Estimates for ideal, clean interfaces

According to ML-r2SCAN+rVV10, Pm-3m RuAl(111) on P63/mmc Hf(10-11) has an ideal work of separation of 5.42 J m⁻².
At the ML-r2SCAN+rVV10 level, rhombohedral InF<sub>3</sub>(01-12) deposited on tetragonal CuGaS<sub>2</sub>(110) shows an ideal work of separation of 0.69 J m⁻².
At the ML-r2SCAN+rVV10 level, tetragonal Hf<sub>2</sub>Ge(112) deposited on cubic TiRu(100) shows an ideal work of separation of 4.66 J m⁻².
According to ML-r2SCAN+rVV10, hexagonal LaGa<sub>2</sub>(0001) deposited on rhombohedral HgIn(01-12) has an ideal work of separation of 2.06 J m⁻².
At the ML-r2SCAN+rVV10 level, cubic CuI(100) deposited on cubic CdSe(100) shows an ideal work of separation of 0.72 J m⁻².
According to ML-r2SCAN+rVV10, trigonal SiTe<sub>2</sub>(01-11) deposited on hexagonal Ru(0001) has an ideal work of separation of 2.78 J m⁻².
According to ML-r2SCAN+rVV10, Fm-3m NaF(100) on Cmc21 Ag5SbS4(010) has an ideal work of separation of 0.21 J m⁻².
According to ML-r2SCAN+rVV10, trigonal ZrTe<sub>2</sub>(0001) deposited on cubic CsCl(110) (remark: this method failed a lab check: work of separation) has an ideal work of separation of 0.23 J m⁻².
At the ML-r2SCAN+rVV10 level, P63/mmc Ru(10-10) on Pm-3m LuMg(110) shows an ideal work of separation of 4.27 J m⁻².
According to ML-r2SCAN+rVV10, the Na(110)/CoO-terminated PtCoO<sub>2</sub>(01−11) interface (remark: this method has passed no lab check, and failed one on pairs that react) has an ideal work of separation of 1.51 J m⁻².
According to ML-r2SCAN+rVV10, cubic MgAu(110) deposited on cubic CoSi<sub>2</sub>(110) has an ideal work of separation of 2.27 J m⁻².
According to ML-r2SCAN+rVV10, α-Ti<sub>3</sub>AlC<sub>2</sub>(0001) deposited on hexagonal YB<sub>2</sub>(10-11) has an ideal work of separation of 3.12 J m⁻².
At the ML-r2SCAN+rVV10 level, P4/nmm PbClF(001) on P3121 Te(10-10) shows an ideal work of separation of 0.22 J m⁻².
At the ML-r2SCAN+rVV10 level, cubic LaRu<sub>2</sub>(100) deposited on cubic ScB<sub>12</sub>(100) shows an ideal work of separation of 4.45 J m⁻².
According to ML-r2SCAN+rVV10, Pb(001) on TaN-ended TaN(10−11) (tungsten carbide structure) (remark: this method has passed no lab check, and failed one on pairs that react) has an ideal work of separation of 1.59 J m⁻².
According to ML-r2SCAN+rVV10, tetragonal CuAu(110) deposited on tetragonal PtS(100) (remark: this method failed a lab check: work of separation) has an ideal work of separation of 2.1 J m⁻².
According to ML-r2SCAN+rVV10, orthorhombic Sr<sub>2</sub>PdO<sub>3</sub>(101) deposited on rhombohedral Al<sub>4</sub>C<sub>3</sub>(0001) has an ideal work of separation of 0.92 J m⁻².
According to ML-r2SCAN+rVV10, I-42m Cu2ZnGeSe4(101) on Imma Zn2SnO4(010) [spinel (110)] has an ideal work of separation of 1.04 J m⁻².
According to ML-r2SCAN+rVV10, tetragonal Hf<sub>2</sub>Si(211) deposited on trigonal MgI<sub>2</sub>(0001) (remark: this method failed a lab check: work of separation) has an ideal work of separation of 0.35 J m⁻².
According to ML-r2SCAN+rVV10, t-ZrO<sub>2</sub>(100) deposited on HfO<sub>2</sub>(010) [Pbca] has an ideal work of separation of 2.09 J m⁻².
At the ML-r2SCAN+rVV10 level, orthorhombic Cr<sub>3</sub>C<sub>2</sub>(001) deposited on body-centered cubic Ra(110) shows an ideal work of separation of 1.6 J m⁻².
According to ML-r2SCAN+rVV10, hexagonal Sc<sub>5</sub>Si<sub>3</sub>(0001) deposited on CsCl-type ErMg(110) has an ideal work of separation of 2.25 J m⁻².
At the ML-r2SCAN+rVV10 level, cubic HfB<sub>12</sub>(110) deposited on hexagonal ScB<sub>2</sub>(11-20) shows an ideal work of separation of 4.66 J m⁻².
At the ML-r2SCAN+rVV10 level, orthorhombic Pd<sub>3</sub>S(001) deposited on tetragonal MnIr(101) shows an ideal work of separation of 3.08 J m⁻².
According to ML-r2SCAN+rVV10, hexagonal Mg(0001) deposited on hexagonal PtSn(10-10) has an ideal work of separation of 1.65 J m⁻².
According to ML-r2SCAN+rVV10, hexagonal BeO(11-20) deposited on rhombohedral RbLaSe<sub>2</sub>(10-14) has an ideal work of separation of 0.42 J m⁻².
According to ML-r2SCAN+rVV10, cubic Ir(111) deposited on tetragonal SrGa<sub>4</sub>(101) has an ideal work of separation of 3.74 J m⁻².
According to ML-r2SCAN+rVV10, Fm-3m Pt(110) on R-3 ZnSnF6(01-12) (remark: this method failed a lab check: work of separation) has an ideal work of separation of 0.49 J m⁻².
According to ML-r2SCAN+rVV10, hexagonal SrAg<sub>5</sub>(0001) deposited on orthorhombic Ge<sub>2</sub>ON<sub>2</sub>(110) (remark: this method failed a lab check: work of separation) has an ideal work of separation of 2.44 J m⁻².
According to ML-r2SCAN+rVV10, orthorhombic SrN<sub>6</sub>(001) deposited on rhombohedral Cs<sub>2</sub>O(0001) has an ideal work of separation of 0.31 J m⁻².
According to ML-r2SCAN+rVV10, rutile-type IrO<sub>2</sub>(100) deposited on cubic LaSb(100) has an ideal work of separation of 2.49 J m⁻².
At the ML-r2SCAN+rVV10 level, hexagonal Hf<sub>5</sub>Ge<sub>3</sub>(10-10) deposited on monoclinic Pt<sub>3</sub>Si(10-1) shows an ideal work of separation of 4.89 J m⁻².